Estimated by a model fitted to DFT

A complex of silicon-site vanadium and silicon-site chlorine in 4H-SiC (space group P63mc, no. 186) was studied in ML-estimated HSE06 hybrid DFT, where its pairing energy for Cl_Si (q = +1) + vanadium_Si (q = 0) → (Cl_Si-vanadium_Si) (q = +1) (positive means attraction) equals 0.78 eV.